Machine-learning estimates, not calculations

Compound	Symmetry	System	Method	Remark	Result
monoclinic HfO₂	-	defect pair of an interstitial N atom and an Y-on-Hf substitution (Nᵢ–Y(Hf))	estimated HSE06	shallow levels aren't counted	(2+/+) double donor level below the conduction band 4.45 eV
3C-SiC	F4̄3m	Cl–vacancy pair moving on the C sublattice, charge state +1	ML-HSE06	-	migration barrier 4.35 eV